Predictions of a model fitted to DFT for materials that may not exist (not first-principles results).

Calculations on CuTa3O8 (P41212) with ML-r2SCAN yield a static dielectric constant of 43.2.